Estimates from a network trained on simulations for possibly hypothetical materials.

Compound  Symmetry  Case  Functional  Effective mass of electrons [m_0]
Hg2SbI7Br8  R3  -  ML-r2SCAN+rVV10  1.25
AlHfO2(BO3)  C2/c, no. 15  -  ML-DFT (r2SCAN)  1.61
Mg2HfO4  Cmcm, no. 63  -  ML-DFT (r2SCAN)  0.70
Mg4Te3Se  Pmn21, no. 31  -  ML-r2SCAN, without spin-orbit coupling, over all directions  0.214
C26H32N6NiO8  P-1, no. 2  -  ML-r2SCAN+rVV10  9.2
CaMgMoO(PO4)2  Pnma, no. 62  -  ML-r2SCAN+U  7.1
GaAl4As5  I-4, no. 82  -  ML-r2SCAN+rVV10  0.34
RbLiMg2P2  P4mm, no. 99  -  ML-r2SCAN+rVV10  0.35
Li3Y3ZrS8  Pc, no. 7  -  ML-DFT (r2SCAN)  0.87
K3Ac2(IO3)2F7  C2/m, no. 12  -  ML-DFT (r2SCAN)  3.0
Sr3Cr2O7  I4/mmm, no. 139  -  ML-r2SCAN+U  12.0
C7I6Rh4  P21/c, no. 14  -  ML-r2SCAN+rVV10  1.30
Li3Ca(CO3)(PO4)  P21/m, no. 11  -  ML-DFT (r2SCAN)  0.72
Nb2Ru3Si2  R3m, no. 160  -  ML-DFT (r2SCAN)  0.274
HBrO3  P212121  -  ML-r2SCAN+rVV10  1.64
ZnAl2SiN4  I-4, no. 82  -  ML-DFT (r2SCAN)  0.38
LiCoSiO4  P-31m, no. 162  -  ML-r2SCAN+U  3.0
Ca3Ti3O6(GaO3)2  P-62m, no. 189  carriers: electrons  ML-HSE06 with spin-orbit coupling where it matters, over all directions  1.24
Ag2SiTe3  Cmc21  -  ML-r2SCAN+rVV10  0.186
Ra2GdSbO6  Fm-3m, no. 225  -  ML-DFT (r2SCAN)  0.37
C18H26MgTa8O10S2  P-1, no. 2  -  ML-r2SCAN+rVV10  8.2
Fe2O4  P-1  -  ML-r2SCAN+rVV10  2.66
NaLiO  P4/nmm  -  ML-DFT (r2SCAN)  0.47
C10H6Br2N2O2  P21/c, no. 14  -  ML-r2SCAN+rVV10  4.9
La2Mg2PdRuS6O3  P-1  -  ML-r2SCAN+rVV10  2.01
NiHfO3  R-3, no. 148  -  ML-r2SCAN+U  9.6
Sr3Y2O6  I4/mmm, no. 139  -  ML-DFT (r2SCAN)  0.64
Ba6SnNb4O18  R-3m, no. 166  -  ML-r2SCAN+rVV10  2.63
Ba4In2Se5  P21/c, no. 14  -  ML-DFT (r2SCAN)  0.68
La2HfMg3Ge2N8  Fdd2, no. 43  -  ML-DFT (r2SCAN)  0.71
Fr4K15Rb2Br9O6  I4/mmm, no. 139  -  ML-r2SCAN+rVV10  0.41
NaAgZrSeS2  P21/m  -  ML-r2SCAN+rVV10  0.91